# Estimates from a network trained on simulations for real and hypothetical materials (not simulated directly)

At the ML-r²SCAN level, Zr2Bi2Pt2O11 [P63/m] shows a longitudinal sound velocity of 4.81 km/s.

According to ML-r²SCAN, Ba2Zn2Ga3 [C2/m] has a longitudinal sound velocity of 3.42 km/s.

At the ML-r²SCAN level, Y2ZnSi2 [P4/mbm] shows a longitudinal sound velocity of 5.76 km/s.

At the ML-r2SCAN+rVV10 level, Cu2CdSiS4 [Pc] shows a longitudinal sound velocity of 5.23 km/s.

At the ML-r²SCAN level, CaCu3Mn2 [Imma] shows a longitudinal sound velocity of 4.88 km/s.

At the ML-r²SCAN level, ordered Hf1.5Ti0.5Pt [Fd-3m] shows a longitudinal sound velocity of 4.20 km/s.

At the ML-r²SCAN level, LaPd4Ge2 [P6mm] shows a longitudinal sound velocity of 4.38 km/s.

At the ML-r²SCAN level, La2Ir4SnAs3 [P-4m2] shows a longitudinal sound velocity of 4.35 km/s.